Surrogate-model predictions

P-6m2 NbN(10-10) on I4/mcm Nb5Si3(100)
functional: ML-predicted r²SCAN+rVV10
separation work: 2.82 J/m2

I4/mmm In(101) on R-3m KLaS2(0001)
functional: ML-predicted r²SCAN+rVV10
remark: this method failed a lab check: work of separation
separation work: 0.25 J/m2

orthorhombic Nb₃B₄(001)/cubic Li₂AgSb(110)
functional: ML-predicted r²SCAN+rVV10
remark: this method failed a lab check: work of separation
separation work: 2.27 J/m2

CoAl(110) in contact with NaTaO₃(001)
functional: ML-predicted r²SCAN+rVV10
remark: this method failed a lab check: a work of adhesion's change between two substrates
ideal work of separation (W_sep): 1.03 J/m2

tetragonal BaTiO₃(100)/rhombohedral KHoS₂(0001)
functional: ML-predicted r²SCAN+rVV10
separation work: 0.58 J/m2

tetragonal BaNb₄O₆(100)/cubic Ag(100)
functional: ML-predicted r²SCAN+rVV10
separation work: 2.06 J/m2

cubic VTc(111)/tetragonal KInTe₂(100)
functional: ML-predicted r²SCAN+rVV10
remark: this method failed a lab check: work of separation
separation work: 2.25 J/m2

Fe(110) in contact with InTaO₄(010)
functional: ML-predicted r²SCAN+rVV10
remark: this method failed a lab check: a work of adhesion's change between two substrates
ideal work of separation (W_sep): 2.04 J/m2